# Predictions of a model fitted to DFT for possibly hypothetical materials

- Sr3CaCuSb3Pt5 (P21/c): ML-r2SCAN+rVV10 interband ε2 at 0.75 eV 25.1
- AlInNiO4 (P1): ML-r2SCAN+U upper limit of the phonon spectrum 756 cm^-1
- Rh6B5O15F3 (P63/m): ML-DFT (r2SCAN) mean polar LO phonon energy 81.4 meV
- AlBe2Mg6CN5 (P-1): ML-DFT (r2SCAN) mh* (∥ c) 1.45 mₑ
- P-4m2 InGaSb2 (001) [zincblende (100)] grown on P3221 SiO2 (10-10): ML-r2SCAN+rVV10 interfacial dipole shift -2.14 eV
- PdZnYGe2 (P4/nmm): ML-DFT (r2SCAN) elastic constant C13 86 GPa
- SeO3 (selenium(VI) oxide) (C2/m): ML-r2SCAN with spin–orbit coupling linear spin-splitting coefficient for holes 0.0000 eV Å
- Cr2AgYO8 (P2/c): ML-DFT (r2SCAN) elastic constant C44 22.5 GPa
- BiCa3P (Pnma): ML-hybrid DFT (HSE06) below-gap reflectance 0.235
- BaAgC (Cmcm): ML-DFT (r2SCAN) elastic constant C33 118 GPa
- NiGeS (P3m1): ML-r2SCAN+rVV10 reflectance at 550 nm 52.5 %
- Ra2BiPaO6 (Fm-3m): ML-DFT (r2SCAN) hole DOS effective mass 2.29 mₑ
- PtZn5Sc6 (Cmmm): ML-DFT (r2SCAN) lowest Drude plasma frequency 3.21 eV
- Cu8Zn36NbMn2Zr (Fdd2): ML-DFT (r2SCAN) lowest plasmon frequency 13.2 eV
- Rb3Lu2AlO6 (P3m1): ML-hybrid DFT (HSE06) estimated direct band gap 4.49 eV
- Cu2CdO3 (Pmmn): ML-r2SCAN shifted to the HSE06 gap refractive index along the c axis at 589 nm 2.11
- Ir2TiZrGe (I-4m2): ML-DFT (r2SCAN) bare Drude plasma energy 3.13 eV
- La4Sc3CuAg6 (I212121): ML-DFT (r2SCAN) elastic constant C12 53 GPa
- Mg2Sr3O6 (I4/mmm): ML-r2SCAN+U largest frequency gap in the phonon band structure 18 cm^-1
- Cu4Co13Fe2Tm3 (C2/m): ML-DFT (r2SCAN) small-sphere absorption in water over the 400–700 nm range 15.3 μm²/μm³
- Ni5Fe2Ga18Mg6Y3 (R-3m): ML-DFT (r2SCAN) reflectance at 450 nm 57.7 %
- Pb4Al3Sm2 (Cmce): ML-DFT (r2SCAN) real part of the dielectric function at 633 nm -4.8
- Bi2Sn3Se6(10-17) slab (R-3m): ML-r2SCAN+rVV10 estimated electronic band gap of the surface 0.38 eV
- TlK2Rb3Cl6 (C2/m): ML-r2SCAN+rVV10 shifted to the HSE06 gap estimated absorption onset relative to the band gap 0.076 eV